Sr (111) deposited on calcite-type MgCO3 (10−14) was studied in ML-r2SCAN+rVV10 with HSE06 band edges, where its Schottky barrier to the conduction band equals 1.2 eV. Within ML-r²SCAN, Bi1 Fr1 O8 S2 (R-3, no. 148) is found to have a m_h of 8 m₀. Neutral v_Cl in Cl1 Nb1 S3 Se2 W2 (Pm, no. 6) (Cl-rich regime) was studied in ML-r2SCAN+rVV10, where its E_form equals 3.7 eV. Within ML-r2SCAN on a learned potential's paths, B migration by the vacancy mechanism in B (Fd-3m) (path: the easiest) is found to have an activation energy for migration of 1.8 eV. The (213) surface of Fe2Zn (I4/mmm) was studied in ML-r²SCAN, where its WF equals 4.2 eV. Within ML-HSE06 + spin-orbit coupling, In0.8125Al0.1875As/Al0.125Ga0.875Sb on In0.375Ga0.625Sb(001) (remark: this method failed a lab check) is found to have a valence band step from the second layer to the first layer of -0.5 eV. F7 Fe2 O4 V2 (Cc, no. 9) was studied in ML-r2SCAN+U, where its predicted bandgap equals 1.1 eV. C4H9CoNO3 (P21/c) was studied in ML-r2SCAN+rVV10, where its m_h equals 23 m₀. Sc4NbZn14In2Co2 (P-3m1) was studied in ML-r²SCAN, where its shear modulus equals 50 GPa. Within ML-r²SCAN, the (101) face of RuS2 (ruthenium disulfide) (Pnnm, no. 58) is found to have an ionization potential of 4.9 eV. Within ML-r²SCAN, Ag3 Al3 Ni2 (Cmcm, no. 63) is found to have a plasma energy ħω_p of 5.4 eV. Within ML-HSE06 + spin-orbit coupling, the Al0.4375Ga0.5625As/AlP heterojunction on a (001) GaAs substrate (remark: this method failed a lab check) is found to have a valence band step from the second layer to the first layer of 0.7 eV. P63/mmc Mg(0001) on P42/mnm SnO2(100) was studied in ML-r2SCAN+rVV10 (remark: this method failed a lab check), where its work of separation (WoS) equals 3.2 J m-2. the CrAgP2S6 homobilayer was studied in ML-r2SCAN+rVV10 (remark: this method failed a lab check), where its reversible work of separation per unit interface area equals 0.25 J m-2. LuMgO3 (Pnma) was studied in ML-r2SCAN+U (remark: without LO-TO splitting), where its highest phonon wavenumber at q = 0 (without LO–TO splitting) equals 671 cm⁻¹. the Ta0.9Nb0.1O2.5/4H-SiC heterojunction was studied in ML-r2SCAN with hybrid band edges (remark: a learned potential made the glass; this method failed a lab check), where its conduction-band offset ΔE_c (barrier for electrons) equals 0.2 eV. Hf2 O9 Sr3 V1 (C2/m, no. 12) was studied in ML-r2SCAN+U and HSE06, where its ε(0) equals 54. Within an ML model of a dielectric-dependent hybrid + spin-orbit coupling, the AgNbO3/PbSnO3 heterojunction on a (001) SrTiO3 substrate (remark: this method failed a lab check) is found to have a conduction band step from the first layer to the second layer of 0.7 eV. Within ML-r2SCAN+rVV10, amorphous zinc-tellurium-selenium (38 at.% Zn, 18 at.% Te and 44 at.% Se) (remark: a learned potential made the glass) is found to have a mass density ρ_m of 5.0 g/cm³. Cr_Ga in GaSb (gallium antimonide) (P63mc, no. 186) (in the growth environment that most promotes this defect) was studied in ML-r2SCAN+rVV10 with HSE06 band edges (remark: further charges may be stable), where its formation energy with the Fermi level at midgap equals 1.2 eV. ordered Ga0.25Sc0.75N (Pm, no. 6) was studied in ML-r²SCAN, where its high-frequency dielectric constant equals 7.4. Within ML-r²SCAN, Y2Sc4V2As2O19 (C2/m) is found to have a m_h of 5 m₀. the (110) As1 Fe1 Mn1 Ru1 surface (F-43m, no. 216) was studied in ML-r²SCAN, where its WF equals 4.4 eV. Within ML-r²SCAN, ZnSe (001) covered by ScNiSi is found to have a γ_int of -0.1 J m-2.